R-3m SrSn2As2(0001) on I4/mcm Zr2Si(101) by ML-r2SCAN+rVV10 (remark: this method failed a lab check) → work of separation 1.58 J m-2
P4/nmm ThOS(001) on I-4 Cu2ZnGeTe4(001) by ML-r2SCAN+rVV10 (remark: this method failed a lab check) → work of separation 0.64 J m-2
TiO2 (112) (I4_1/amd)/tetragonal La2O2Te (102) by ML-r2SCAN+rVV10 (remark: this method failed a lab check) → work of separation 0.82 J m-2
cubic GaAs (110)/cubic SnTe (100) by ML-r2SCAN+rVV10 (remark: this method failed a lab check) → work of separation 0.43 J m-2
δ-NbN (100)/tetragonal ZnSnAs2 (100) by ML-r2SCAN+rVV10 (remark: this method failed a lab check) → work of separation 1.11 J m-2
ilmenite-type CaSnO3 (0001)/rhombohedral NaNO3 (10-11) by ML-r2SCAN+rVV10 (remark: this method failed a lab check) → work of separation 0.57 J m-2
F-43m TiPtGe(110) on Fm-3m TaN(100), fit 2 by ML-r2SCAN+rVV10 (remark: this method failed a lab check) → work of separation 2.66 J m-2
P63/mmc MoSe2(0001) on F-43m NbFeSb(110) by ML-r2SCAN+rVV10 (remark: this method failed a lab check) → work of separation 0.89 J m-2
Pm-3m YB6(111) on P42/mnm SnO2(100) by ML-r2SCAN+rVV10 (remark: this method failed a lab check) → work of separation 2.11 J m-2
orthorhombic MgTe2O5 (110)/zinc-blende AlSb (111)B by ML-r2SCAN+rVV10 (remark: this method failed a lab check) → work of separation 1.21 J m-2
hexagonal SrAs (10-10)/orthorhombic Ag2SO4 (001) by ML-r2SCAN+rVV10 (remark: this method failed a lab check) → work of separation 1.58 J m-2
rock-salt KI (100)/cubic PbS (100) by ML-r2SCAN+rVV10 (remark: this method failed a lab check) → work of separation 0.32 J m-2
cubic SrHg (111)/rock-salt CdO (100) by ML-r2SCAN+rVV10 (remark: this method failed a lab check) → work of separation 1.42 J m-2
tetragonal NbP (101)/Mn5Si3-type Y5Si3 (0001) by ML-r2SCAN+rVV10 (remark: this method failed a lab check) → work of separation 3.09 J m-2
cubic CaO (100)/cubic CsPbF3 (110), coincidence cell 2 by ML-r2SCAN+rVV10 (remark: this method failed a lab check) → work of separation 0.51 J m-2
cubic ZrO2 (111)/perovskite YScO3 (001) by ML-r2SCAN+rVV10 (remark: this method failed a lab check) → work of separation 2.49 J m-2
MoSi2-type TaNi2 (001)/hexagonal Ti2AlC (0001) by ML-r2SCAN+rVV10 (remark: this method failed a lab check) → work of separation 5.25 J m-2
orthorhombic W2C (101)/hcp Lu (10-11) by ML-r2SCAN+rVV10 (remark: this method failed a lab check) → work of separation 4.29 J m-2
tetragonal MgF2 (110)/orthorhombic Sb2Se3 (100) by ML-r2SCAN+rVV10 (remark: this method failed a lab check) → work of separation 0.26 J m-2
hexagonal MoSe2 (0001)/hexagonal Al5C3N (0001) by ML-r2SCAN+rVV10 (remark: this method failed a lab check) → work of separation 0.46 J m-2
cubic ZrB12 (111)/C15 LuIr2 (111) by ML-r2SCAN+rVV10 (remark: this method failed a lab check) → work of separation 6.06 J m-2
orthorhombic ZrTe5 (010)/tetragonal CuInS2 (101) by ML-r2SCAN+rVV10 (remark: this method failed a lab check) → work of separation 0.23 J m-2
Fm-3m LiCl(100) on Pna21 ZnGeN2(100), fit 2 by ML-r2SCAN+rVV10 (remark: this method failed a lab check) → work of separation 0.83 J m-2
tetragonal SnO (001)/cubic Si (100), coincidence cell 3 by ML-r2SCAN+rVV10 (remark: this method failed a lab check) → work of separation 0.96 J m-2
cubic LiCl (100)/trigonal Er2O2Se (0001) by ML-r2SCAN+rVV10 (remark: this method failed a lab check) → work of separation 0.61 J m-2
tetragonal Sn (100)/orthorhombic Ca2Ge (011) by ML-r2SCAN+rVV10 (remark: this method failed a lab check) → work of separation 1.29 J m-2
cubic MgS (100)/pyroxene-type BiGaO3 (100), coincidence cell 3 by ML-r2SCAN+rVV10 (remark: this method failed a lab check) → work of separation 1.04 J m-2
cubic ZrB12 (110)/cubic Ge (110) by ML-r2SCAN+rVV10 (remark: this method failed a lab check) → work of separation 2.58 J m-2
tetragonal TiGa3 (112)/hexagonal Mg (0001) by ML-r2SCAN+rVV10 (remark: this method failed a lab check) → work of separation 1.73 J m-2
P21/c Ba2Bi2O5(100) on P63/mmc MoTe2(0001) by ML-r2SCAN+rVV10 (remark: this method failed a lab check) → work of separation 0.29 J m-2
rock-salt TbAs (100)/orthorhombic Ti9Se2 (100), coincidence cell 3 by ML-r2SCAN+rVV10 (remark: this method failed a lab check) → work of separation 1.85 J m-2
bcc W (100)/orthorhombic PdP2O6 (010), coincidence cell 2 by ML-r2SCAN+rVV10 (remark: this method failed a lab check) → work of separation 2.24 J m-2